Surrogate-model predictions

compound & symmetry & system & method & remark & result \\
\hline
diamond (C) & - & defect pair of Cu in an interstitial position and Bi on a lattice site & surrogate HSE06 hybrid DFT & - & binding energy (positive if they attract) (Fermi level at mid-gap) 0.3 eV \\
Hf1 O2 & Pca2$_1$ & defect pair of an O interstitial and Li in an interstitial position & ML-estimated HSE06 hybrid DFT & shallow levels aren't counted & transition level above valence band (+2/+1) 0.59 eV \\
4H-SiC & P6$_3$mc & defect pair of Cu in an interstitial position and an O-on-C substitution & surrogate HSE06 hybrid DFT & shallow levels aren't counted & transition level above valence band (+1/0) 2.73 eV \\
Si-I & - & defect pair of F in an interstitial position and S on a lattice site & surrogate HSE06 hybrid DFT & - & binding energy (positive if they attract) (Fermi level at the valence band's top) 0.42 eV \\
sphalerite (ZnS) & - & defect pair of Be in an interstitial position and a Mo-on-Zn substitution & surrogate HSE06 hybrid DFT & - & binding energy (positive if they attract) (Fermi level at the conduction band's bottom) 0.59 eV \\
baddeleyite (ZrO$_2$) & - & defect pair of a Zr vacancy defect and a Ga-on-O substitution & estimated HSE06 hybrid DFT & shallow levels aren't counted & transition level above valence band (+1/-1) 2.57 eV \\